Within ML-r2SCAN, the Ge_Ti–Ti_Ge double antisite in Zn2TiGe (No. 225) (charge: 0) is found to have an E_f (close antisite pair) of 1.36 eV.

Within ML-r2SCAN, the B_Cd–Cd_B double antisite in SrCd3(BO3)2F2 (No. 147) (charge: 0) is found to have an E_f (close antisite pair) of 3.17 eV.

Within ML-r2SCAN, the W_Se–Se_W double antisite in Mo3W3Se8 (No. 12) (charge: 0) is found to have an E_f (close antisite pair) of 6.42 eV.

The Ge_Sc–Sc_Ge double antisite in Sc3Ge (No. 86) (charge: 0) was studied in ML-r2SCAN, where its E_f (close antisite pair) equals 3.26 eV.

Within ML-r2SCAN, the As_Ni–Ni_As double antisite in Sc2NiAs (No. 11) (charge: 0) is found to have an E_f (close antisite pair) of 1.92 eV.

Within ML-r2SCAN, Sn and In on each other's sites in In16SnC3S16 (Cm) (charge: 0) is found to have an E_f (close antisite pair) of 0.21 eV.

O and Ti on each other's sites in MgTi4(PO4)6 (R-3) (charge: 0) was studied in ML-r2SCAN, where its E_f (close antisite pair) equals 10.37 eV.

Within ML-r2SCAN, the Ru_Ge–Ge_Ru double antisite in Ru3Ge7 (No. 229) (charge: 0) is found to have an E_f (close antisite pair) of 2.28 eV.

Within ML-r2SCAN, Ag and Ba on each other's sites in BaAgAs3O9 (I-42m) (charge: 0) is found to have an E_f (close antisite pair) of 1.26 eV.

The Co_Zr–Zr_Co double antisite in Zr2Sc2FeCo4Si7 (No. 5) (charge: 0) was studied in ML-r2SCAN, where its E_f (close antisite pair) equals 3.08 eV.

Within ML-r²SCAN+rVV10, the Ge_Bi–Bi_Ge double antisite in GeBi2Te4 (No. 166) (charge: 0) is found to have an E_f (close antisite pair) of 0.24 eV.

The O_S–S_O double antisite in Sm2OS2 (No. 14) (charge: 0) was studied in ML-r2SCAN, where its E_f (close antisite pair) equals 2.39 eV.

Within ML-r2SCAN, the Al_Mn–Mn_Al double antisite in Ca2MnAl3 (No. 212) (charge: 0) is found to have an E_f (close antisite pair) of 0.36 eV.

Within ML-r2SCAN, the Al_In–In_Al double antisite in InAlN2 (No. 122) (charge: 0) is found to have an E_f (close antisite pair) of 0.76 eV.

Within ML-r2SCAN, Ca and Y on each other's sites in Ca3YIr8 (R3m) (charge: 0) is found to have an E_f (close antisite pair) of -0.08 eV.

The Ge_Y–Y_Ge double antisite in Y7Ge (No. 14) (charge: 0) was studied in ML-r2SCAN, where its E_f (close antisite pair) equals 2.52 eV.

Within ML-r2SCAN, the Si_Zn–Zn_Si double antisite in SrZnSi (No. 186) (charge: 0) is found to have an E_f (close antisite pair) of 0.87 eV.

Paired V-on-Au and Au-on-V antisites in V4Au2C3 (No. 51) (charge: 0) was studied in ML-r2SCAN, where its E_f (close antisite pair) equals 2.98 eV.

Li and P on each other's sites in PLi3 (Pnnm) (charge: 0) was studied in ML-r2SCAN, where its E_f (close antisite pair) equals 3.89 eV.

Within ML-r2SCAN, P and B on each other's sites in BP (F-43m) (charge: 0) is found to have an E_f (close antisite pair) of 3.25 eV.

Within ML-r2SCAN, the In_W–W_In double antisite in orthorhombic indium(III) tungstate (charge: 0) is found to have an E_f (close antisite pair) of 4.91 eV.

Within ML-r2SCAN, In and C on each other's sites in Ti3InC2 (P63/mmc) (charge: 0) is found to have an E_f (close antisite pair) of 6.14 eV.

Within ML-r2SCAN, the Cr_Zn–Zn_Cr double antisite in spinel ZnCr2Se4 (charge: 0) is found to have an E_f (close antisite pair) of 1.95 eV.

Within ML-r2SCAN, Nb and Ti on each other's sites in Ti2Nb2O9 (Cmcm) (charge: 0) is found to have an E_f (close antisite pair) of 0.51 eV.